# Neural-network predictions for materials that may not exist (not calculations)

| formula | space group | system | functional | remark | result |
|---|---|---|---|---|---|
| triclinic CdZnSi2As3P | P1 | - | ML-HSE06, on the structure from r2SCANh | - | HSE06 electronic dielectric constant 10.1 |
| orthorhombic Cd2ZnTe3 | Imm2 | Te_{Cd} | ML-HSE06 | further charges may be stable | (1+/0) donor level above the valence band 0.44 eV |
| cubic BiRhCl6 | I-43d | - | ML-r2SCAN+rVV10 | - | formation energy -0.99 eV/atom |
| Pt3Sn (111) in contact with BaO-terminated cubic perovskite-type BaTiO3 (001) | - | - | ML-r2SCAN+rVV10 with HSE06 band edges | - | electron injection barrier 1.93 eV |